Note: every value here is a machine-learned estimate of the named method's result; none was calculated or measured. Some random noise has been added.

ML-r2SCAN puts the relaxed work of separation (impurity left on the energetically preferred surface) for the La(111)/W-ended WC(0001) (tungsten carbide structure) interface after the addition of F impurities at 9.1e14 cm⁻² (remark: not checked against measurements) at 1.81 J/m2.
With ML-r2SCAN+rVV10, the work of adhesion (energy per area to part the interface into relaxed surfaces, leaving the impurity where the energy is lower) for the TiN(001)/FeB-type TiB(210) interface after the addition of 10.2 atoms of S per square nanometre (remark: this method has passed no lab check, and failed one on pairs that react) is 0.9 J/m².
For the Pb(111)/Hf-ended aluminium diboride-type HfB2(0001) stack with 6.5e14 atoms/cm² of Ti between the layers (remark: this method has passed no lab check, and failed one on pairs that react), we find the ML-r2SCAN+rVV10 interfacial work of separation (both surfaces relaxed, impurity retained by the one that binds it more strongly) to be 2.9 J/m².
The relaxed film-substrate work of separation for Pd(111) on ζ-Fe2N-type Mo2C(111) with C at a coverage of 0.40 ML where the two meet (remark: not checked against measurements), according to ML-r2SCAN, is 2.3 J/m².
The ML-r2SCAN functional places the work of separation (relaxed separated slabs minus the joined interface, per unit area, with the impurity on its preferred side) for CuPd(110) on Mo2N(001) (anti-anatase structure) with an amount of Mg equivalent to 1/2 ML trapped beneath the film (remark: not checked against measurements) at 2.4 J/m2.
For Ag(111) on VN(001) (rock salt structure) with 14.3 C atoms per square nanometre where the two meet (remark: not checked against measurements), ML-r2SCAN gives the relaxed work of separation (cost per unit area of detaching the film, with the impurity on the more favourable face) as 0.2 J/m².
Estimated work of adhesion (energy per area to part the interface into relaxed surfaces, leaving the impurity where the energy is lower) for the Tl(0001)/rutile-type MgF2(101) interface after the addition of 12.8 atoms of F per square nanometre (remark: not checked against measurements) (ML-r2SCAN): about 0.9 J/m².
With exchange and correlation described by ML-r2SCAN, the relaxed adhesion energy (work per area to split the interface, minimized over which surface keeps the impurity) for Cr(110) bonded to C-ended tungsten carbide-type WC(0001) with Mn at an areal density of 9.6 nm^-2 in between (remark: not checked against measurements) is 4.3 J/m².
ML-r2SCAN | Al(001) deposited over 13.6 atoms of O per square nanometre on rutile-type TiO2(110) (remark: not checked against measurements) | relaxed work of separation (cost per unit area of detaching the film, with the impurity on the more favourable face) | 2.4 J/m²
Note that the ML-r2SCAN relaxed separation work (lower of the values for leaving the impurity on the film or on the substrate) for the interface between Ca(111) and ScB2(10-11) (aluminium diboride structure) containing 1.1e15 B atoms per square centimetre (remark: not checked against measurements) is 1.86 J/m2.
Applied to RuAl(110) on TaB(111) (CrB structure) with 4.9 atoms of H per square nanometre where the two meet (remark: this method has passed no lab check, and failed one on pairs that react), ML-r2SCAN+rVV10 gives the interfacial work of separation (both surfaces relaxed, impurity retained by the one that binds it more strongly) as about 3.7 J/m².
What does ML-r2SCAN+rVV10 give for the impurity-modified work of separation of 4H-type SiC(11-20) coated with Ga(010), with an amount of F equivalent to 1.00 ML at the boundary (remark: this method failed its lab check)? about 2.46 J/m².
For the relaxed interfacial work of separation of NiAl(110) on ThO2(111) (fluorite structure) with 3.2 atoms of B per square nanometre where the two meet (remark: not checked against measurements), ML-r2SCAN yields 1.4 J/m2.
